Estimates, from a fitted model

Columns: ML-estimated E_g [electronvolts]; ML-estimated modulus of compression [GPa]; ML-estimated enthalpy of formation [eV/atom]
SrLi2GeTe4, 1.16, 26, -0.94
InAgCd2S4, 1.87, 55, -0.64
Cu2.52Co0.48NO0.396, 1.24, 120, -0.05
InDy3S6, 2.07, 79, -1.93
CI3.7Br0.3, 2.17, 9, 0.32
Cu1.9Zn0.1O, 2.39, 110, -0.61
BiInS3, 1.39, 44, -0.52
Rb2Te0.75Sn0.25I6, 1.38, 13, -0.86
FeGaInSe4, 1.63, 41, -0.61
Ag0.15Rb2.85Er2I9, 3.35, 13, -1.62
CaZrS0.9O2.1, 3.75, 120, -3.28
Sr5Mg2Ge2N6, 1.84, 78, -0.82
C0.2Si0.8O2, 8.08, 45, -2.79
Ca0.04Ba3.96ZrO6, 4.07, 90, -3.25
CrNaRb2Cl6, 2.76, 23, -1.95
In2Cu3N4O16, 2.73, 33, -0.68
ZnBaSe2, 2.68, 44, -1.59
Tb2Se3, 1.77, 75, -2.11
PGeS, 2.07, 22, -0.31
Al0.9Ga0.1As0.6Sb0.4, 1.62, 67, -0.43
rhombohedral Tb4Sr3Se9 (R3), 2.31, 51, -2.20
In2LuSbAs2, 0.46, 59, -0.57
FeP2O7, 2.82, 57, -2.21
ZrO3, 4.65, 140, -2.89
VSe2S2O2, 1.18, 20, -0.86
Co2Cs4O5, 1.48, 29, -1.46
RbAs3PbS6, 1.95, 20, -0.44
ScTeN3, 2.01, 56, -0.31
Ba2CsF5, 9.71, 38, -3.81
Ba3MoP2O10, 2.37, 65, -2.97
Ba0.6Sr1.4TaInO6, 4.07, 150, -3.03
CuLuAs2Se6, 1.16, 34, -0.60